Estimated by a model fitted to DFT

Task: estimate the surrogate r2SCAN+rVV10 result for RuO$_2$(101) (rutile type) with a W(110) overlayer (remark: this method has passed no lab check, and failed one on pairs that react).
Answer: ideal work of separation (W$_{sep}$) 4.68 J/m²

Q: What does surrogate r2SCAN+rVV10 give for P21/m HfSe3(001) on P-43m Cu3TaS4(110)?
A: The separation work is 0.51 J/m².